Calculated results with some random noise added

When a Ti_Hf substitution paired with a hafnium vacancy in m-HfO2 is calculated with approximate HSE06 (remark: Ti_Hf–v_Hf(-4) may not be converged; some electrons of Ti_Hf–v_Hf(-5) may be the host's own; Ti_Hf–v_Hf(-5) may not be converged; Ti_Hf–v_Hf can rearrange into a lower defect), the -4/-5 thermodynamic level (from VBM) is 4.66 eV.